Machine-learning estimates, not calculations

ML-estimated r2SCAN+rVV10 predicts that a film of Nb(100) (Im3̄m) on Gd₂BiO₂(001) (I4/mmm) has a work of separation of 3.2 J/m².
ML-estimated r2SCAN+rVV10 predicts that Ba(110)/BaWO₄(001) (remark: this method failed a lab check: a work of adhesion's change between two substrates) has a work of separation of 0.64 J/m².
ML-estimated r2SCAN+rVV10 predicts that Sn(100)/CdF₂(110) (remark: this method failed a lab check: a work of adhesion's change between two substrates) has a work of separation of 0.7 J/m².
ML-estimated r2SCAN+rVV10 gives a film of Ti₃Se₄(101̄0) (P6₃/m) on Al₂TiO₅(010) (Cmcm) (remark: this method failed a lab check: work of separation) a work of separation of 1.35 J/m².